Neither calculated nor measured, every value below is a machine-learned model's estimate of what the named method would find. Some random noise has been added.

Turning to Sc substituting for Sr and the W_i defect on neighbouring sites in tetragonal SrTiO3, the estimated HSE06 defect binding energy (pair and separate parts all uncharged, positive means bound) amounts to 2.59 eV.
We consider an interstitial Cl atom next to interstitial Mn in In0.5Ga0.5As, with In and Ga in alternate (001) planes (the real alloy is mostly random), for which the estimated HSE06 defect-pair binding energy (all species neutral, positive for attraction) is about 0.81 eV.
As for the Zr interstitial in the first coordination shell of a single N interstitial in BAs (F-43m), the neutral-state binding energy with estimated HSE06 comes out at about 2.7 eV.
Entry for a complex of interstitial Au and a single Ag interstitial at nearest-neighbour separation in GaSb: estimated HSE06 pair binding strength (energy by which the neutral pair lies below its separate neutral constituents) = 0.4 eV.
